Machine-learning estimates, not calculations

We ran ML-estimated r2SCAN+rVV10 on a ZrC(100) [Fm-3m]/Ba2CaWO6(112) [I4/m] junction (remark: this method failed a lab check: work of separation) and found that its work of separation is 1.38 J/m^2.
When Pnma SrRuO3(010) on Pbca ZnSb(100) is calculated with ML-estimated r2SCAN+rVV10 (remark: this method failed a lab check: work of separation), the work of separation is 1.35 J/m^2.
When Fm-3m Co2MnSi(110) on P21/c Ca3WO6(010) is calculated with ML-estimated r2SCAN+rVV10 (remark: this method failed a lab check: work of separation), the work of separation is 1.43 J/m^2.
When the Ag(111)–TiAl-terminated Ti3AlN(001) interface is calculated with ML-estimated r2SCAN+rVV10 (remark: this method has passed no lab check, and failed one on pairs that react), the work of separation is 2.36 J/m^2.
When a V(110) [Im-3m]/ZrO2(100) [Pca21] junction is calculated with ML-estimated r2SCAN+rVV10 (remark: this method failed a lab check: work of separation), the work of separation is 2.92 J/m^2.
When an IrGe(101) [Pnma]/Cu(100) [Fm-3m] junction is calculated with ML-estimated r2SCAN+rVV10, the work of separation is 3.01 J/m^2.
When a HfSi(110) [Pnma]/Si(110) [Fd-3m] junction is calculated with ML-estimated r2SCAN+rVV10 (remark: this method failed a lab check: work of separation), the work of separation is 2.59 J/m^2.
We ran ML-estimated r2SCAN+rVV10 on a Ru(10-10) [P63/mmc]/SrSn(010) [Cmcm] junction and found that its work of separation is 2.15 J/m^2.
When a Cr2AlC(0001) [P63/mmc]/Li(111) [Im-3m] junction is calculated with ML-estimated r2SCAN+rVV10, the work of separation is 2.36 J/m^2.
We ran ML-estimated r2SCAN+rVV10 on a ScRh3(111) [Pm-3m]/NdSF(001) [P4/nmm] junction (remark: this method failed a lab check: work of separation) and found that its work of separation is 1.97 J/m^2.
When F-43m Li2AgSb(100) on Ibam Ba2ZnAs2(010) is calculated with ML-estimated r2SCAN+rVV10, the work of separation is 1.04 J/m^2.
We ran ML-estimated r2SCAN+rVV10 on the CuAu(101)–Mo-terminated Mo3Si(001) interface (remark: this method has passed no lab check, and failed one on pairs that react) and found that its work of separation is 3.17 J/m^2.
We ran ML-estimated r2SCAN+rVV10 on Fm-3m SnTe(110) on Pna21 BeSiN2(010) and found that its work of separation is 0.73 J/m^2.
We ran ML-estimated r2SCAN+rVV10 on a HfW2(111) [Fd-3m]/LiC(011) [Immm] junction (remark: this method failed a lab check: work of separation) and found that its work of separation is 2.32 J/m^2.
We ran ML-estimated r2SCAN+rVV10 on a BiSe2(100) [C2/m]/TaRuSb(110) [F-43m] junction and found that its work of separation is 2.59 J/m^2.
We ran ML-estimated r2SCAN+rVV10 on a TaN(100) [Fm-3m]/V3Ge(100) [Pm-3n] junction and found that its work of separation is 3.05 J/m^2.